* trigonal La2O3 (0001) on cubic Ar (100): ML-r2SCAN+rVV10 (remark: this method failed a lab check) interfacial work of separation 0.1 J/m^2
* BaZrTe2CO11 [P2_13], interstitial H atom: ML-HSE06 (remark: further charges may be stable) (0/+1) CTL above the VBM 3.4 eV
* InAlP2 (110) covered by LaPt2: ML-r2SCAN with HSE06 band edges (remark: this method failed a lab check) n-type Schottky barrier height 1.1 eV
* ZnO (10-10) covered by ZrGa: ML-r²SCAN γ_int -1.5 J/m^2
* Te2FeTa2O8 [C2/c]: ML-r2SCAN+U and HSE06 high-frequency dielectric constant 4.8
* Amm2 BaTiO3(100) on Pnma CuSbS2(001): ML-r2SCAN+rVV10 with HSE06 band edges VBO (film − the substrate) -1.4 eV
* monolayer MoS2 on Co(0001): ML-r2SCAN+rVV10 ideal work of separation (unrelaxed) 1.3 J/m^2
* hexagonal Mg (0001) on SiO2 (001) [P4_12_12]: ML-r2SCAN+rVV10 (remark: this method failed a lab check) interfacial work of separation 2.0 J/m^2
* LaTe on AlGaAs2(001): ML-r²SCAN γ_int 0.2 J/m^2
* ZnPbO3 [P-1], (111) surface: ML-r²SCAN VBM depth below vacuum 6.8 eV
* Y2PtTe2 [R-3m]: ML-r²SCAN ω_p 1.6 eV
* Ca2YMg5 [I4/mmm]: ML-r²SCAN ΔE_f 0.0 eV atom⁻¹
* film of hexagonal Mo2GaC (0001) on orthorhombic Ag2SeO4 (001): ML-r2SCAN+rVV10 with HSE06 band edges (remark: this method failed a lab check) n-type Schottky barrier height 0.2 eV
* BMoO4 [Cmcm], (110) surface, from the bulk band edges: ML-HSE06 VBM depth below vacuum 8.0 eV
* amorphous Ta73Ga23N4 oxide: ML-r2SCAN+rVV10 (remark: a learned potential made the glass) formation energy E_f -2.8 eV atom⁻¹
* In0.5625Al0.0625Ga0.375As/MgSTe (56.25% Te) interface on GaSb(001): ML-HSE06+SOC (remark: this method failed a lab check) VBO (first layer − the second layer) 1.0 eV
* BeH9C6N11 [Cmc2_1]: ML-r2SCAN+rVV10 hole effective mass 9 m_0
* ScMgIn6 [P4/mmm], interstitial In (In(i)) diffusion, path: the easiest: ML-r2SCAN on a learned potential's paths E_mig 0.2 eV
* Pb2GeO4 (lead orthogermanate) [P4_2/mbc]: ML-r²SCAN ΔE_f -1.5 eV atom⁻¹
* Rb2Tl2GeSb2Te [Cc], (100) surface, from the bulk band edges: ML-r2SCAN+rVV10 VBM depth below vacuum 3.5 eV
* RhIn [Pm-3m], In and Rh on each other's sites, charge: 0: ML-r²SCAN formation energy of a pair of neighbouring anti-site defects 3.1 eV
* Sr3Nb2As4 [C2/m]: ML-r²SCAN ω_p 1.7 eV
* Ag3SbS4 [Pmn2_1], interstitial Na atom: an ML model of the study of a defect (r2SCAN, against HSE06's band edges) (remark: further charges may be stable) defect formation energy (DFE) with E_F at the center of the band gap, under defect-favoring growth conditions 0.6 eV
* Rb2Pu2Cd7Ag2S13 [P1]: ML-r2SCAN+rVV10 conduction-band effective mass 13 m_0